Output of a DFT surrogate for possibly hypothetical materials:

At the ML-r2SCAN+rVV10 level, a neutral vacancy on the Ag sublattice in Ag3MoTe4 (space group #215) (Ag-rich) shows a defect formation energy of 0.68 eV.
According to ML-r²SCAN, a neutral vacancy on the Ga sublattice in LiCu3Ga (space group #11) (Ga-rich) has a defect formation energy of 1.63 eV.
At the ML-r²SCAN level, a neutral Zr vacancy in Sr4Si3ZrO12 (space group P-1) (Zr-rich) shows a defect formation energy of 16.49 eV.
At the ML-r²SCAN level, a neutral vacancy on the Re sublattice in ReAlGe (space group #63) (Re-rich) shows a defect formation energy of 2.27 eV.